Surrogate-model predictions for possibly hypothetical materials (not first-principles results)

Compound, Symmetry, Functional, Remark, Result
glassy (SiO2)0.684(La2O3)0.316, -, an ML model of a learned potential, -, ρ_mass 4.46 g/cm³
Pt3Te, I4/mmm, ML-r2SCAN+D4, -, estimated electronic band gap 0.00 eV
amorphous SiO2 covered by crystalline HfWC2, -, ML-r2SCAN, a learned potential made the glass; this method failed a lab check, eWF 3.88 eV
Hf4O24P6Sr(10-14), R-3, ML-r2SCAN+rVV10, -, VBM depth below vacuum 6.80 eV
BCo6Sc2, I4/mmm, ML-r2SCAN, -, modulus of elasticity in shear 65 GPa
In0.5Ga0.5As0.3125Sb0.6875/In0.25Al0.75Sb heterojunction grown on In0.125Al0.875Sb(001), -, ML-HSE06 with spin–orbit coupling, this method failed a lab check, conduction band offset of In0.25Al0.75Sb with respect to In0.5Ga0.5As0.3125Sb0.6875 1.06 eV
Ag4RbSe3, P4/mmm, ML-r2SCAN+rVV10, -, estimated electronic band gap 0.00 eV
BH3O6Sr3, P63/m, ML-r2SCAN, -, total (electronic + ionic) dielectric constant 10.5